Estimates for ideal, clean interfaces

When the Ni (001)/Mo-ended MoB2 (0001) (rhombohedral MoB2 structure) interface is calculated with ML-r²SCAN+rVV10 (remark: this method has passed no lab check, and failed one on pairs that react), the work of separation is 5.13 J/m².
We ran ML-r²SCAN+rVV10 on P63/mmc Zr(10-10) on C2/m In2Si2O7(110) (remark: this method failed a lab check: work of separation) and found that its work of separation is 3.23 J/m².